Machine-learning estimates, not calculations

[surrogate HSE06] 4H-SiC, extra Cl atom between lattice sites immediately neighbouring Sn at a site normally held by C: pair binding energy (Sn_C(0) + Cl_i(-1) → Sn_C–Cl_i(-1)) = 0.35 eV